Estimated by a model fitted to DFT

According to estimated HSE06, a single Ge atom replacing Al paired with W on the Al sublattice at nearest-neighbour distance in α-Al2O3 (remark: shallow levels aren't counted) has an energy of the -1/-2 transition below the conduction band bottom of 1.33 eV. At the ML-predicted HSE06 level, the Lu_Hf-Co_i complex in monoclinic HfO2 (remark: shallow levels aren't counted) shows a E(+1/0) − E_VBM of 3.04 eV. At the ML-estimated HSE06 level, a complex of the Ni interstitial and one Cu atom in an interstitial position at nearest-neighbour separation in 3C-SiC shows a binding energy (positive if they attract) (between neutral defects) of 0.42 eV. According to estimated HSE06, the C interstitial in charge state 0 in AlN (P63mc) (wurtzite) has a migration barrier of 1.77 eV. According to ML-HSE06, rhenium in place of one hafnium atom next to substitutional rhenium on the hafnium sublattice in Hf0.5Zr0.5O2 in hafnia's polar orthorhombic form, with Hf and Zr in alternate (001) planes (remark: shallow levels aren't counted) has a transition level above valence band (+1/0) of 3.69 eV.